ML estimates for possibly hypothetical materials:

ML-r2SCAN+rVV10 and r2SCAN run on tetragonal MgY2Se4 in #122 finished: maximum shear piezoelectric response d_shear = 14.4 pC/N
ML-r2SCAN and HSE06 run on trigonal Ca4Co4TeS3O24 in #149 finished: maximum shear piezoelectric response d_shear = 9.2 pC/N
ML-r2SCAN+rVV10 and r2SCAN run on Al7Ga2Sb5As4 in C2 finished: maximum shear piezoelectric response d_shear = 2.13 pC/N
ML-r2SCAN+rVV10 and r2SCAN run on monoclinic Rb2In2Te3S in #5 finished: maximum shear piezoelectric response d_shear = 15.8 pC/N
ML-r2SCAN+U and HSE06 run on orthorhombic SrMnSF4 in #43 finished: maximum shear piezoelectric response d_shear = 14.6 pC/N
ML-r²SCAN run on La2SeTeCl2 in P4mm finished: maximum shear piezoelectric response d_shear = 10.1 pC/N
ML-r²SCAN run on orthorhombic SrCaMgGe2O7 in #42 finished: maximum shear piezoelectric response d_shear = 11.2 pC/N
ML-r2SCAN+rVV10 and r2SCAN run on rhombohedral MgLaPTe in #160 finished: maximum shear piezoelectric response d_shear = 8.2 pC/N